# Learned estimates of DFT results for known or invented materials

[ML-r²SCAN+U] RhCoAgF6 (P312): vibrational free energy at 600 K = -101 meV atom⁻¹
[ML-r²SCAN] K2U3Te4O18 (P-1): minimum lattice thermal conductivity κ_min = 0.644 W/m-K
[ML-r²SCAN+rVV10] Al (111) on a rock salt-type ZrC (001) substrate: film–substrate separation = 2.28 Å
[ML-r²SCAN] Nb2La5O12 (C2/m): vibrational free energy at 298 K = 23 meV atom⁻¹